These calculated values have been blurred a little, so none is exact.

With approximate r²SCAN with HSE06 band edges, the p-SBH for TiIr on 4H-SiC(0001) (remark: this method failed its lab check) is about 1.94 eV.
In this work, the p-SBH for CoSi₂ on a c-BN(110) substrate (remark: this method failed its lab check) at the approximate r²SCAN with HSE06 band edges level is 3.15 eV.
The approximate r²SCAN+rVV10 with HSE06 band edges prediction for the p-SBH of cubic Cr(110)/tetragonal AlInP₂(100) [zincblende (110)] (remark: this method failed a lab check: a barrier's change between two metals on one substrate) is about 1.4 eV.
The p-SBH obtained with approximate r²SCAN with HSE06 band edges for Nb on 3C-SiC(001) (remark: this method failed its lab check) is about 1.8 eV.
The short answer is that the approximate r²SCAN with HSE06 band edges p-SBH for Ir₂P on a CdTe(110) substrate (remark: this method failed its lab check) is 0.7 eV.
For Er₃Si₅ on a Si(111) substrate, with segregated As (remark: this method failed its lab check; 4f levels left out), the p-SBH at the approximate r²SCAN with HSE06 band edges level of theory is about 1.3 eV.
What does approximate r²SCAN with hybrid band edges give for the hole injection barrier of the MoTe₂ monolayer/a-Si₀.₆Ta₀.₄O₁.₆N₀.₄ interface (remark: a learned potential made the glass; this method failed its lab check)? 3.35 eV.
Using approximate r²SCAN+rVV10 with HSE06 band edges, we find that the p-SBH for hexagonal Zr(0001)/orthorhombic AlInN₂(010) [wurtzite (10-10)] (remark: this method failed a lab check: a barrier's change between two metals on one substrate) is 1.33 eV.
The p-SBH for TaN on AlGaSb2(001) (remark: this method failed a lab check: a barrier's change between two contacts on one III–V crystal; this method failed a lab check: a barrier's change between two nitrides or other such compounds on Si or Ge), according to approximate r²SCAN with HSE06 band edges, is 0.66 eV.
For Zr₃Co on a SiGe(110) substrate (remark: this method failed its lab check), approximate r²SCAN with HSE06 band edges gives the p-SBH as about 0.3 eV.
